Estimates, from a fitted model

For each compound: ML-estimated fundamental band gap [electron-volts]; ML-estimated average atomic volume [Å^3]; ML-estimated thermal conductivity [W/(m K)]; ML-estimated heat of formation [eV/atom]; ML-estimated Debye temperature θ_D [K]
NaGePS4 | 2.81 23.6 1.3 -0.63 230
Rb2HfI2Br4 | 3.02 37.1 0.51 -1.7 120
Na6Al4Zn3Hg2S14 | 3.04 22.4 0.9 -1.2 250
Cs2BeZn4SnTe8 | 1.36 33.2 0.80 -0.66 170
MgAl2Se2O2 | 4.14 17.23 3.4 -2.3 390
Y(InS2)3 | 1.27 22.1 1.3 -1.1 280
Sc3GaO6 | 5.71 11.39 8.0 -3.5 640
Al1.92Ga0.08CdTe4 | 2.26 31.5 1.6 -0.58 200
CsLi3SnO4 (I41/a) | 4.30 13.87 1.9 -2.0 360
C11H6Br | 2.11 11.14 3.6 0.09 260
Be0.18Mn0.82O | 3.58 10.52 4.8 -2.2 530
Ba0.36Ca5.64SeS5 (C2/m) | 4.08 24.3 5.2 -2.4 380
Fe2SiSe3.3S0.7 | 0.84 21.1 1.7 -0.50 240
CoPSe | 0.43 14.77 16 -0.51 510
In2Se0.16FeS3.84 | 1.39 22.2 2.1 -0.69 260
Rb2HfBr6 | 3.97 33.9 0.60 -1.9 130